ML estimates for known or invented materials:

Au3Ga3SiSe8 in No. 81 by ML-DFT-HSE06 -> ion-clamped dielectric constant 7.26
SrCd2As2 in No. 164 by ML-DFT-r2SCAN -> ion-clamped dielectric constant 11.2
BaMg2O3 in No. 36 by ML-DFT-r2SCAN -> ion-clamped dielectric constant 3.28
LaMg2TaN4 in No. 221 by ML-DFT-r2SCAN -> ion-clamped dielectric constant 7.39